Q: What does ML-r2SCAN+rVV10 with HSE06 band edges give for a film of rhombohedral ScAlCO(01-12) on orthorhombic MgTi2O5(110)?
A: The valence band lineup (film measured from the substrate) is 3.86 eV.

Task: estimate the ML-r2SCAN+rVV10 with HSE06 band edges result for a film of tetragonal Ga2AsP(112) [zincblende (110)] on tetragonal CuAlS2(101).
Answer: valence band lineup (film measured from the substrate) 0.72 eV

Q: What does ML-r2SCAN+rVV10 with HSE06 band edges give for C2/c Ta2O5(110) on R-3m Bi2Se3(0001)?
A: The valence band lineup (film measured from the substrate) is -1.11 eV.

Task: estimate the ML-r2SCAN+rVV10 with HSE06 band edges result for a film of monoclinic MgV2O6(001) on tetragonal Ca2ZnN2(001).
Answer: valence band lineup (film measured from the substrate) -3.05 eV